Machine-learning estimates:

We ran ML-r²SCAN+rVV10 on ordered CaTe₀.₂Se₀.₈ in I4/m, no. 87 and found that its Poisson's ratio is 0.222. We ran ML-r²SCAN+U on NiMnAsO₆ in P4₂nm, no. 102 and found that its Poisson's ratio is 0.284. We ran ML-r²SCAN+rVV10 on MnCsP in P4/nmm, no. 129 and found that its Poisson's ratio is 0.222. We ran ML-r²SCAN on Au₅Al₁₀Mn₃Sr in Pnma, no. 62 and found that its Poisson's ratio is 0.276. When La2Pd3ZnAl4 in P-4m2 is calculated with ML-r²SCAN, the Poisson's ratio is 0.407. We ran ML-r²SCAN on MgPdRh₂Ba₄ in R3̄m, no. 166 and found that its Poisson's ratio is 0.353. When As₆GaIn₅ in Cmmm, no. 65 is calculated with ML-r²SCAN, the Poisson's ratio is 0.288. We ran ML-r²SCAN on Ca6Cu6Ge13Ir9Pd4 in Cm and found that its Poisson's ratio is 0.322. When Ni₂CaF₆ in P3̄1m, no. 162 is calculated with ML-r²SCAN+U, the Poisson's ratio is 0.322. When Mo₆NbTi in I4̄m2, no. 119 is calculated with ML-r²SCAN, the Poisson's ratio is 0.329. We ran ML-r²SCAN+rVV10 on Li₂DySe₃ in P3̄m1, no. 164 and found that its Poisson's ratio is 0.314. We ran ML-r²SCAN on Sc3Ni2IrSn3 in P-62m and found that its Poisson's ratio is 0.305. We ran ML-r²SCAN on TcWSiP in Pmm2, no. 25 and found that its Poisson's ratio is 0.256. We ran ML-r²SCAN+U on WYRa₂O₆ in R3̄m, no. 166 and found that its Poisson's ratio is 0.306. We ran ML-r²SCAN on CoLaGe in I4₁md, no. 109 and found that its Poisson's ratio is 0.306. When Ca₄BeS₅ in C2/m, no. 12 is calculated with ML-r²SCAN, the Poisson's ratio is 0.237.